crystal; symmetry; case; theory; result
Ru2Si on a GaSb(001) substrate; -; -; ML-DFT (r2SCAN); interface energy 0.97 J/m²
(0 0 1)-oriented Li3Zn4NbSe4S4 surface; No. 81; from the bulk band edges; ML-hybrid DFT (HSE06); ionization energy 6.01 eV